Estimates for ideal, clean interfaces

With ML-r2SCAN+rVV10, we obtain for rhombohedral Pt$_2$Te$_3$(0001) grown on hexagonal ScTe(10-13) a work of separation W$_{sep}$ of 1.22 J m-2.